Properties predicted by machine learning for real and hypothetical materials (not simulated directly):

[ML-r2SCAN with HSE06 band edges] YNi3 on AlGaSb2(110) (remark: this method failed a lab check): electron barrier = 0.3 eV
[ML-r2SCAN+rVV10 with HSE06 band edges] monolayer PtS2 on ZrTe2 (remark: this method failed a lab check): electron barrier = 0.8 eV